Formula; Symmetry; Case; Method; Remark; Valence band maximum below the vacuum level [eV]
orthorhombic Na2S5Sn2 (110); Cmcm, No. 63; -; ML-r2SCAN+rVV10; -; 5.72
CuBO3; C2/m; (11-1) surface; ML-r2SCAN+U; -; 7.48
orthorhombic Ga2SSe2 (112); Cmc2_1, No. 36; -; ML-r2SCAN+rVV10; -; 6.28
monoclinic As2CsF7 (13-1); C2/c, No. 15; -; ML-r2SCAN; -; 7.53
tetragonal ErO4Sb (112); I4_1md, No. 109; -; ML-r2SCAN; 4f levels left out; 7.00
cubic Cd2P5 (100); F-43m, No. 216; -; ML-r2SCAN+rVV10; -; 4.87
monoclinic Ba2PbSe6W (11-2); C2/m, No. 12; -; ML-r2SCAN; -; 5.20
monoclinic Ge2O3 (10-1); P2_1/c, No. 14; -; ML-r2SCAN; -; 6.34
BaLaAgS3; Pnma; (101) surface; ML-r2SCAN+rVV10; -; 5.12
YBi2O4Br; P4/mmm; (110) surface; ML-r2SCAN; -; 5.88
KMo5O13; P21; (001) surface; ML-r2SCAN+U; -; 5.08
monoclinic Cr2K6Se7 (20-1); C2, No. 5; -; ML-r2SCAN+rVV10; -; 3.50
RbSeO2Cl; P21/m; (10-2) surface; ML-r2SCAN; -; 6.37
orthorhombic AlAsTeZn (102); I2_12_12_1, No. 24; -; ML-r2SCAN+rVV10; -; 5.45
Ca2IrO4; Pbca; (210) surface; ML-r2SCAN; -; 4.12
HgCd2S3; Cmc21; (010) surface; ML-vdW-DF-cx; -; 6.10
orthorhombic tungsten trioxide (001); Pnma, No. 62; -; ML-r2SCAN; -; 8.30
monoclinic BaGa2La2MgO8 (001); P2/m, No. 10; -; ML-r2SCAN; -; 5.04
triclinic Br3H4NZn (02-1); P1, No. 1; -; ML-r2SCAN; -; 6.86
hexagonal sodium arsenide (10-10); P6_3/mmc, No. 194; -; ML-r2SCAN+rVV10; -; 2.74
rhombohedral AlIn2O12Ta3 (02-27); R32, No. 155; -; ML-r2SCAN; -; 7.14
tetragonal O6Rh2U (110); P4_2/mnm, No. 136; -; ML-r2SCAN; -; 5.69
rhombohedral Ba4HfIr2O12 (0001); R-3m, No. 166; -; ML-r2SCAN; -; 4.29
POCl; P212121; (010) surface; ML-r2SCAN+rVV10; -; 6.88
CuAl5S8; P31; (10-11) surface; ML-r2SCAN+rVV10; -; 5.71
trigonal Hg2Ni3S11Y4 (0001); P-3, No. 147; -; ML-r2SCAN+rVV10; -; 5.91
trigonal B16N16S6Ti3 (0001); P-3, No. 147; -; ML-r2SCAN; -; 5.78
monoclinic ordered ScOI0.5Br0.5 (20-3); C2/m, No. 12; -; ML-r2SCAN+rVV10; -; 6.45
Ca3La4O9; R3; (10-10) surface; ML-r2SCAN; -; 4.18
orthorhombic CsHgTe3Y (130); Cmcm, No. 63; -; ML-r2SCAN; -; 4.64
cubic H6Rb2Si (110); Pm-3m, No. 221; -; ML-r2SCAN; -; 4.26
triclinic AsGa3In28O48 (-112); P-1, No. 2; -; ML-r2SCAN; -; 5.76